Calculated results with some random noise added

Calculations on the La_Zr-Sr_Hf complex in Hf0.5Zr0.5O2 in hafnia's polar orthorhombic form, with Hf and Zr in alternate (001) planes with approximate HSE06 yield a location of ε(-1/-3) above the valence band edge of 1.57 eV.

Calculations on the nearest-neighbour configuration of N substituting for O and one Y atom in place of a host Hf atom in polar orthorhombic HfO2 with approximate HSE06 (remark: N_O–Y_Hf(+4) has rearranged away from the named sites; N_O–Y_Hf(+4) may not be converged) yield a position of the +4/+2 level above the VBM of 0.95 eV.